Please note that all values here are machine-learned estimates of the indicated method's results, not actual calculations or measurements. Some random noise has been added.

System: a Co–Hf defect pair (Co_Ge–Hf_i) in Ge (germanium); functional: estimated HSE06; association energy for neutral pair from neutral constituents (> 0 is attractive): 2.5 eV.
System: As on O's site next to Br on O's site in theta-Al2O3 (C2/m); functional: estimated HSE06; pair binding energy (neutral defects, energy released on pairing): 2.1 eV.
The predicted binding energy (positive if they attract) (between neutral defects) for the Al_{i}–Co_{i} center in 3C-SiC (F-43m, No. 216), using estimated HSE06, is about 1.8 eV.
For the binding energy (positive if they attract) (between neutral defects) for Au on Si's site next to Ba on Si's site in diamond cubic Si (Fd-3m), the estimated HSE06 value is 1.72 eV.
What does estimated HSE06 give for the interstitial detachment energy (cost of moving the added interstitial far from the cluster, all species neutral) of an interstitial Sc atom bound to the dopant-decorated vacancy SbV in diamond cubic Si (Fd-3m)? about 3.0 eV.
Note that the estimated r2SCAN segregation energy (minimum dopant energy over interface sites minus its energy within the semiconductor) for interstitial Li in the interfacial region of Mg/Si(001) (remark: an idealized interface) is about -0.3 eV.
In estimated r2SCAN+rVV10, the relaxed separation work (lower of the values for leaving the impurity on the film or on the substrate) associated with the Ag(111)/TaN-terminated Ta$_2$N(11-21) junction incorporating an amount of B equivalent to 0.53 ML (remark: this method has passed no lab check, and failed one on pairs that react) is about 2.4 J/m2.
The estimated HSE06 functional places the binding energy (positive if they attract) (between neutral defects) for the complex formed by Cr replacing Si and a Na interstitial in zincblende Si0.5Ge0.5 (long-range-ordered alloy) at about 1.7 eV.
What does estimated r2SCAN give for the relaxed work of adhesion of Ag(111) on LaAlO$_3$(10-14) with F at a dose of 4.9e14 cm^-2 between them (remark: not checked against measurements)? 1.49 J/m2.
The best-site segregation energy obtained with estimated r2SCAN for one Se atom in place of a host Si atom sitting between the PdGe film and the Si(001) surface (remark: an idealized interface) is -2.1 eV.
The estimated r2SCAN number for the relaxed film-substrate work of separation of the interface between Re(0001) and PdSi(011) containing 8.3 atoms/nm² of Si (remark: not checked against measurements) is 2.2 J/m2.
In the case of the Co interstitial located at the Si(110)/CaSi boundary (remark: an idealized interface), the interface segregation energy (lowest-energy interface site minus semiconductor bulk site) from estimated r2SCAN is -1.6 eV.
Estimated relaxed separation energy per unit area for the Ru(0001)/Nb$_2$O$_5$(111) junction incorporating 4.0 atoms/nm² of H (remark: this method failed a lab check: a work of adhesion's change between two substrates) (estimated r2SCAN+rVV10): 1.3 J/m2.
